Machine-learning estimates, not calculations

| crystal | functional | remark | work of separation [J/m^2] |
|---|---|---|---|
| Zr(0001) coating on Sr-terminated orthorhombic perovskite-type SrHfO3(101) | ML-r2SCAN+rVV10 | this method failed a lab check: a work of adhesion's change between two substrates | 1.6 |
| I-42d AgInSe2(101)/F-43m HoAuSn(110) interface | ML-r2SCAN+rVV10 | - | 1.4 |
| P4/mmm CoPt(001)/Fm-3m NbN(100) interface | ML-r2SCAN+rVV10 | - | 2.9 |
| CuAu(101) coating on rock salt-type ZrC(001) | ML-r2SCAN+rVV10 | this method has passed no lab check, and failed one on pairs that react | 2.1 |
| R-3 Ba2BiSbO6(01-12)/Pm-3m CsPbBr3(100) interface | ML-r2SCAN+rVV10 | - | 1 |
| P63/mmc Ti3SiC2(0001) on Fm-3m InTe(100) | ML-r2SCAN+rVV10 | - | 2.9 |
| Pm-3m TmTl(111)/R-3c ScBO3(10-14) interface | ML-r2SCAN+rVV10 | this method failed a lab check: work of separation | 1.3 |
| Ce(001) on B-ended MgB2(0001) (aluminium diboride structure) | ML-r2SCAN+rVV10 | this method has passed no lab check, and failed one on pairs that react | 5.1 |
| Fm-3m ZrO2(111)/P-31m InSiTe3(0001) interface | ML-r2SCAN+rVV10 | - | 0.3 |
| Fm-3m Ni(111) on I-42d CuGaS2(101) | ML-r2SCAN+rVV10 | this method failed a lab check: work of separation | 2 |
| Fm-3m Pt(110)/I4/mcm W5Si3(110) interface | ML-r2SCAN+rVV10 | - | 5 |
| P63/mmc Ta2GaC(0001)/P-3m1 La2O2S(0001) interface | ML-r2SCAN+rVV10 | this method failed a lab check: work of separation | 1.7 |
| I4/mmm Pt2Si(112)/Cmcm NiB(010) interface | ML-r2SCAN+rVV10 | - | 2.7 |
| Pmmn Ag3Sn(001)/F-43m GaSb(100) interface | ML-r2SCAN+rVV10 | this method failed a lab check: work of separation | 0.9 |
| Cu(001) on HfSiO4(100) (zircon structure) | ML-r2SCAN+rVV10 | this method failed a lab check: a work of adhesion's change between two substrates | 0.9 |
| P6/mmm YGa2(0001)/R-3c Zr3O(0001) interface | ML-r2SCAN+rVV10 | - | 3.2 |
| I4/mcm CuAl2(101)/Pnma CoB(001) interface | ML-r2SCAN+rVV10 | - | 3.6 |
| Pnna GeAsSe(001)/Fm-3m YN(100) interface | ML-r2SCAN+rVV10 | - | 0.6 |
| P63/mmc Ho(0001) on R-3m PdCoO2(0001) | ML-r2SCAN+rVV10 | - | 5.9 |
| Fdd2 Y3Ge5(001)/P-3m1 Sc2C(0001) interface | ML-r2SCAN+rVV10 | - | 2.8 |
| Fm-3m Cu(100)/Cmcm InBr(010) interface | ML-r2SCAN+rVV10 | this method failed a lab check: work of separation | 1 |
| P42/mnm TiO2(100)/Fm-3m SrO(100) interface | ML-r2SCAN+rVV10 | - | 0.5 |
| P4/mmm TiAl(001)/Fm-3m LaH2(110) interface | ML-r2SCAN+rVV10 | - | 1.7 |
| Fm-3m LaBi(100)/P212121 BaSiO3(001) interface | ML-r2SCAN+rVV10 | this method failed a lab check: work of separation | 0.9 |